Estimated by a model fitted to DFT

Crystal	Method	Remark	W_sep [J m-2]
film of YZn(111) (Pm-3m) on Li(110) (Im-3m)	surrogate r2SCAN+rVV10	-	1.57
film of Sc2O2S(0001) (P63/mmc) on C(110) (Fd-3m)	surrogate r2SCAN+rVV10	-	1.41
film of LaBi(100) (Fm-3m) on NiF2(100) (P42/mnm)	surrogate r2SCAN+rVV10	this method failed a lab check: work of separation	0.92
Ir(111) on top of MgO(001) (rock salt type)	surrogate r2SCAN+rVV10	this method failed a lab check: a work of adhesion's change between two substrates	1